Predictions of a model fitted to DFT for real and hypothetical materials (not first-principles results)

[ML-r2SCAN+rVV10] amorphous lanthanum zirconium aluminum yttrium oxide (Zr/(La+Zr+Al+Y) = 0.3, Al/(La+Zr+Al+Y) = 0.21, Y/(La+Zr+Al+Y) = 0.19) (remark: a learned potential made the glass): density = 5.30 g/cm³
[ML-r²SCAN] Fe-Co-B amorphous alloy (36 at.% Co and 11 at.% B, balance Fe) (remark: a learned potential made the glass): density = 7.91 g/cm³